Estimates, from a fitted model

ML-estimated thermal conductivity of AgScS2 at 300 K: 0.52 W/m·K
Parameter used for lithium metathioborate — ML-estimated thermal conductivity κ: 13.2 W/mK
ML-estimated total thermal conductivity of Al0.61Ga0.39N is 5.9 W/(m K) at RT.